Surrogate-model predictions for materials that may not exist (not calculations).

Li3CoPt4 [Im-3m] was studied in ML-r²SCAN, where its reflectance (550 nm) equals 66 %.